Rough figures, taken from calculations and perturbed at random

HfO2 (Pca21), Cu migration by the interstitial mechanism, polar orthorhombic, charge +1 by approximate r2SCAN meta-GGA → energy barrier for migration along [0 0 1] 1.51 eV
4H-carborundum, pair made of a substitutional N impurity at the C site and a Si vacancy by approximate HSE06 hybrid DFT (remark: N_C–v_Si can rearrange into a lower defect) → (1−/0) acceptor level above the valence band 1.83 eV